compound; space group; functional; electron effective mass [m_e]
CsTaCl6; C2/c, no. 15; ML-r²SCAN+rVV10; 4.3
LiTlPaS3; Cmcm, no. 63; ML-r²SCAN; 6.6
Si3PCl; Pmn21, no. 31; ML-r²SCAN; 0.42
C8H15N3S; P-1; ML-r²SCAN+rVV10; 4.8
Cs2KY3H24N12; Cmc21; ML-r²SCAN; 0.55
RbSrGeO3(OH); P21, no. 4; ML-r²SCAN; 0.44
C2H3N3O5SZn2; Pnma, no. 62; ML-r²SCAN+rVV10; 4.6
Pr2H4Se; R-3m; ML-r²SCAN; 0.75
Si2Ag2GeTe5S; P1; ML-r²SCAN; 0.52
RbTlZrO4; Cmcm; ML-r²SCAN; 0.49
CaBaF4; Cm; ML-r²SCAN+U; 0.59
Rb2CoAt4; P21/m; ML-r²SCAN+U+rVV10; 16.2